Estimated by a model fitted to DFT

Within ML-predicted r2SCAN+rVV10, Fd-3m ScNi2(110) on Pm-3m CsPbBr3(110) (remark: this method failed a lab check: work of separation) is found to have a separation work of 1.34 J m⁻².
P21/m TiS3(10-1) on Fm-3m ThO2(110) was studied in ML-predicted r2SCAN+rVV10, where its separation work equals 0.65 J m⁻².
full-Heusler Co2FeAl (100)/FeSi-type PdGa (100) was studied in ML-predicted r2SCAN+rVV10, where its separation work equals 3.18 J m⁻².
Pnma Pt3Ge2(001) on P-3m1 MgI2(0001) was studied in ML-predicted r2SCAN+rVV10 (remark: this method failed a lab check: work of separation), where its separation work equals 0.25 J m⁻².